Calculated results with some random noise added

monoclinic HfO$_{2}$, H$_\text{i}$-Y$_\text{Hf}$ complex
functional: approximate DFT-HSE06
binding energy E$_{b}$ (neutral defects, > 0 is attractive): 4.89 eV